Estimates, from a fitted model

For each compound: ML-estimated band gap energy [eV]; ML-estimated total thermal conductivity [W/mK]; ML-estimated indentation hardness [GPa]
SmTmS3 2.19 1.35 3.3
CEu₄O₁₉Si₂Ti₄ 2.86 2.24 8
CdNa₂P₂S₆ 3.08 1.11 1.4
Ca0.7Ba0.3AlO2F4 4.09 2.07 4.0
CLi₂Zn 1.58 8.3 4.7
Al₂Bi₃ClS₇ 1.53 0.72 1.4
BaMgCdSb2 0.61 1.26 2.4
CH₆NSnBr₂.₈₅F₀.₁₅ 2.22 0.89 0.8
Cd₃SeTe₂ 1.40 2.58 0.72
Li2Gd3In5S13 2.26 1.15 2.8
Ba₂TmNb₀.₇₅Ta₀.₂₅O₆ 3.82 2.67 8
Au₂.₉₅Sb₀.₉Si₀.₁Se₄ 0.64 0.56 1.1
Ag₆CuO₁₀Te₂ 1.70 1.17 3.2
Al₆HgS₁₀ 3.27 1.62 3.6
InLaSr₂Te₅ 1.45 0.63 1.8
Dy3Mg3Tl3NiSe10 1.48 0.73 1.8